{"formula": "Cd3ZnS4", "sg": "P-43m", "case": "Li on Zn's site", "xc": "ML-r2SCAN with HSE06 band edges", "remark": "further charges may be stable", "charge-state transition level (−/0) referenced to the VBM [eV]": 0.2}
{"formula": "orthorhombic La2CuGaSe5", "sg": "Cmc21", "case": "N-for-Se substitution", "xc": "ML-DD-RSH-CAM", "remark": "further charges may be stable", "charge-state transition level (−/0) referenced to the VBM [eV]": 0.9}
{"formula": "YNbO4", "sg": "C2/c", "case": "Cr on Nb's site", "xc": "ML-r2SCAN with HSE06 band edges", "remark": "further charges may be stable", "charge-state transition level (−/0) referenced to the VBM [eV]": 2.7}
{"formula": "monoclinic Ca3ScAlSb4", "sg": "P21", "case": "vacant Sb site", "xc": "ML-HSE06", "remark": "further charges may be stable", "charge-state transition level (−/0) referenced to the VBM [eV]": 0.9}
{"formula": "triclinic CaSi2O5", "sg": "P-1", "case": "C-for-O substitution", "xc": "ML-HSE06", "remark": "further charges may be stable", "charge-state transition level (−/0) referenced to the VBM [eV]": 3.4}
{"formula": "monoclinic antimony trisulfide", "sg": "C2/m", "case": "Sn-for-Sb substitution", "xc": "ML-r2SCAN+rVV10 with HSE06 band edges", "remark": "further charges may be stable", "charge-state transition level (−/0) referenced to the VBM [eV]": 0.5}
{"formula": "monoclinic ordered Sn0.5Si0.5O2", "sg": "Cc", "case": "Co-for-Sn substitution", "xc": "ML-r2SCAN with HSE06 band edges", "remark": "further charges may be stable", "charge-state transition level (−/0) referenced to the VBM [eV]": 2.3}
{"formula": "cubic ordered In0.25Ga0.75P", "sg": "P-43m", "case": "vacant P site", "xc": "ML-HSE06", "remark": "further charges may be stable", "charge-state transition level (−/0) referenced to the VBM [eV]": 1.3}
{"formula": "Ge2SiSe6", "sg": "Ibam", "case": "N on Se's site", "xc": "ML-r2SCAN+rVV10 with HSE06 band edges", "remark": "further charges may be stable", "charge-state transition level (−/0) referenced to the VBM [eV]": 0.7}
{"formula": "In2O3", "sg": "Ia-3", "case": "Mg on In's site", "xc": "ML-HSE06", "remark": "further charges may be stable", "charge-state transition level (−/0) referenced to the VBM [eV]": 0.8}
{"formula": "tilasite (CaMg(AsO4)F)", "case": "Si-for-As substitution", "xc": "ML-r2SCAN with HSE06 band edges", "remark": "further charges may be stable", "charge-state transition level (−/0) referenced to the VBM [eV]": 1.8}
{"formula": "tetragonal ordered In0.5Al0.5As", "sg": "P-4m2", "case": "C-for-As substitution", "xc": "ML-r2SCAN+rVV10 with HSE06 band edges", "remark": "further charges may be stable", "charge-state transition level (−/0) referenced to the VBM [eV]": 0.0}
{"formula": "monoclinic yttrium tantalate", "sg": "P2/c", "case": "C-for-O substitution", "xc": "ML-HSE06", "remark": "further charges may be stable", "charge-state transition level (−/0) referenced to the VBM [eV]": 3.1}
{"formula": "pyrope (Mg3Al2Si3O12)", "case": "Al on the Si site", "xc": "ML-DD-RSH-CAM", "remark": "further charges may be stable", "charge-state transition level (−/0) referenced to the VBM [eV]": 2.6}
{"formula": "rhombohedral KZn2(BO3)Cl2", "sg": "R32", "case": "In-for-Cl substitution", "xc": "ML-r2SCAN with HSE06 band edges", "remark": "further charges may be stable", "charge-state transition level (−/0) referenced to the VBM [eV]": 4.3}
{"formula": "tetragonal Cu2GaAlSe4", "sg": "I-42m", "case": "N-for-Se substitution", "xc": "ML-r2SCAN with HSE06 band edges", "remark": "further charges may be stable", "charge-state transition level (−/0) referenced to the VBM [eV]": 0.3}
{"formula": "C14H24O2", "sg": "P21", "case": "O vacancy", "xc": "ML-DD-RSH-CAM", "remark": "further charges may be stable", "charge-state transition level (−/0) referenced to the VBM [eV]": 7.1}
{"formula": "trigonal CaTiTeO6", "sg": "P312", "case": "Sb-for-Te substitution", "xc": "ML-HSE06", "remark": "further charges may be stable", "charge-state transition level (−/0) referenced to the VBM [eV]": 0.9}
{"formula": "orthorhombic CaPb2S3", "sg": "Immm", "case": "Li-for-Ca substitution", "xc": "ML-r2SCAN+rVV10 with HSE06 band edges", "remark": "further charges may be stable", "charge-state transition level (−/0) referenced to the VBM [eV]": 0.0}
{"formula": "triclinic Zn3Ga6Te2As3S4", "sg": "P-1", "case": "As on the S site", "xc": "ML-DD-RSH-CAM", "remark": "further charges may be stable", "charge-state transition level (−/0) referenced to the VBM [eV]": 0.2}
{"formula": "tetragonal SrAgMgF6", "sg": "P42nm", "case": "Ag on the F site", "xc": "ML-r2SCAN with HSE06 band edges", "remark": "further charges may be stable", "charge-state transition level (−/0) referenced to the VBM [eV]": 2.7}
{"formula": "CuBS2", "sg": "I-42d", "case": "Mg on S's site", "xc": "ML-HSE06", "remark": "further charges may be stable", "charge-state transition level (−/0) referenced to the VBM [eV]": 1.9}
{"formula": "orthorhombic CsIn3F10", "sg": "Imma", "case": "native F interstitial", "xc": "ML-r2SCAN with HSE06 band edges", "remark": "further charges may be stable", "charge-state transition level (−/0) referenced to the VBM [eV]": 2.2}
{"formula": "tetragonal TbBi2O4Cl", "sg": "P4/mmm", "case": "Sn-for-Bi substitution", "xc": "ML-r2SCAN with HSE06 band edges", "remark": "further charges may be stable; 4f levels left out", "charge-state transition level (−/0) referenced to the VBM [eV]": 1.7}
{"formula": "tetragonal strontium tungstate", "sg": "I41/a", "case": "Nb-for-W substitution", "xc": "ML-DD-RSH-CAM", "remark": "further charges may be stable", "charge-state transition level (−/0) referenced to the VBM [eV]": 2.9}
{"formula": "monoclinic Cu2HgSiTe3S", "sg": "Cm", "case": "N-for-S substitution", "xc": "ML-r2SCAN+rVV10 with HSE06 band edges", "remark": "further charges may be stable", "charge-state transition level (−/0) referenced to the VBM [eV]": 0.0}
{"formula": "triclinic SrZr(PO4)2", "sg": "P-1", "case": "Nb-for-Zr substitution", "xc": "ML-r2SCAN with HSE06 band edges", "remark": "further charges may be stable", "charge-state transition level (−/0) referenced to the VBM [eV]": 4.7}
{"formula": "orthorhombic magnesium metagermanate", "sg": "Cmcm", "case": "Ce-for-Ge substitution", "xc": "ML-r2SCAN with HSE06 band edges", "remark": "further charges may be stable", "charge-state transition level (−/0) referenced to the VBM [eV]": 4.5}
{"formula": "Cu2MoO4", "sg": "Fddd", "case": "Nb on Mo's site", "xc": "ML-DD-RSH-CAM", "remark": "further charges may be stable", "charge-state transition level (−/0) referenced to the VBM [eV]": 1.8}
{"formula": "tetragonal Ba2Sr2In4Se5S5", "sg": "P-4", "case": "F-for-Se substitution", "xc": "ML-HSE06", "remark": "further charges may be stable", "charge-state transition level (−/0) referenced to the VBM [eV]": 1.8}
{"formula": "Mg3Te2Se", "sg": "Cc", "case": "As on Te's site", "xc": "ML-r2SCAN+rVV10 with HSE06 band edges", "remark": "further charges may be stable", "charge-state transition level (−/0) referenced to the VBM [eV]": 1.0}
{"formula": "tetragonal aluminum arsenate", "sg": "I41/a", "case": "As on the Al site", "xc": "ML-HSE06", "remark": "further charges may be stable", "charge-state transition level (−/0) referenced to the VBM [eV]": 4.7}